Machine-learning estimates for real and hypothetical materials.

Calculations on a-Ga0.17As0.26Te0.29Se0.28 with ML-r2SCAN+D3 (remark: a learned potential made the glass) yield a formation energy of -0.16 eV/atom.
With ML-r2SCAN+rVV10, we obtain for a neutral S-site vacancy in BeCdS2 [Pna2_1, No. 33] (S-rich) a defect formation energy of 3.33 eV.
With ML-HSE06 + SOC, we obtain for an InSb0.1875As0.8125/AlSb0.6875As0.3125 heterostructure, (001) orientation, at the in-plane lattice constant of InP (remark: this method failed a lab check) a hole barrier from the first layer into the second of 0.22 eV.
With ML-r2SCAN and HSE06, we obtain for NbTaGd3PO11 [P-1, No. 2] an electronic permittivity of 4.15.
Calculations on MgCr2Te4 [Fd-3m] with ML-r2SCAN yield a mean electron mass of 0.61 electron masses.
With ML-r2SCAN, we obtain for Sr6ZnCuAgAu [Amm2] a shear modulus of 10.9 GPa.
With ML-r2SCAN+rVV10, we obtain for the (10-1) surface of Cr5SbTe5 [C2/m] a work function of 4.74 eV.
With ML-r2SCAN, we obtain for a (100) slab of Ir5Ni14CuMnMg [I-43m, No. 217] a work function of 4.59 eV.
Calculations on Cr3C(001)/NaF(100) with ML-r2SCAN+rVV10 (remark: this method failed a lab check) yield a work of separation of 0.72 J/m².
With ML-r2SCAN+rVV10, we obtain for HgCdZn2Se4 [R-3m, No. 166] a bulk modulus of 63 GPa.
With ML-HSE06+D3, we obtain for WGaAl4 [P21] an energy of formation of -0.12 eV per atom.
With an ML model of a dielectric-dependent hybrid + SOC, we obtain for a KTaO3/LaInO3 heterostructure, (001) orientation, at the in-plane lattice constant of YInO3 (remark: this method failed a lab check) an electron barrier from the first layer into the second of 1.40 eV.
Calculations on BeSe(110) contacted by ZrIr3(110) with ML-r2SCAN+rVV10 with HSE06 band edges (remark: this method failed a lab check) yield an electron barrier of 1.68 eV.
With ML-HSE06 + SOC, we obtain for a Ga0.875Al0.125As/GaP0.125As0.875 heterostructure, (001) orientation, at the in-plane lattice constant of GaAs (remark: this method failed a lab check) a hole barrier from the first layer into the second of -0.03 eV.
With ML-r2SCAN+rVV10, we obtain for R-3m MgCN2(01-12) on P4/nmm BiOBr(001) (remark: this method failed a lab check) a work of separation of 0.24 J/m².
Calculations on a-Zr0.59Y0.41O1.79 with ML-r2SCAN with HSE06's shift (remark: a learned potential made the glass; this method failed a lab check) yield an estimated Tauc gap of 5.20 eV.